ML-r2SCAN+rVV10 gives Ce3CaB4 (Pm-3m) a shear modulus of 39.5 GPa.